## Ra2MgHfSe5 (radium magnesium hafnium selenide) [Cmc21, orthorhombic]
ML-r²SCAN+rVV10 results
me*: 0.5 m₀

## BaLaAuTeSe2 [Cmcm, orthorhombic]
ML-r²SCAN+rVV10 results
me*: 0.9 m₀

## Ga4Bi2O9 [P21/c], carriers: electrons
ML-HSE06 with spin-orbit coupling where it matters, over all directions results
me*: 0.8 m₀

## K6Ba2Nb4C4O23 [I-4, tetragonal]
ML-r2SCAN meta-GGA results
me*: 5 m₀

## Li2Cd3Te4 (lithium cadmium telluride) [P-43m, cubic]
ML-r²SCAN+rVV10 results
me*: 0.16 m₀

## AgAlF5 (silver aluminum fluoride) [Pm, monoclinic]
ML-r²SCAN+U results
me*: 6 m₀

## Hf3ZrPb6O18F4 [P-1, triclinic]
ML-HSE06 with spin-orbit coupling where it matters, over all directions results
me*: 0.4 m₀

## Cs2HgBaCl6 (cesium mercury barium chloride) [Fm-3m, cubic]
ML-r²SCAN+rVV10 results
me*: 0.5 m₀